Machine-learning estimates, not calculations

{"formula": "Al(001) bonded to WO3(010) (monoclinic tungsten trioxide structure)", "xc": "ML-estimated r2SCAN+rVV10", "remark": "this method failed a lab check: a work of adhesion's change between two substrates", "interfacial work of separation [J/m^2]": 1.6}
{"formula": "film of Au(110) on CoGa3(100)", "xc": "ML-estimated r2SCAN+rVV10", "interfacial work of separation [J/m^2]": 2.55}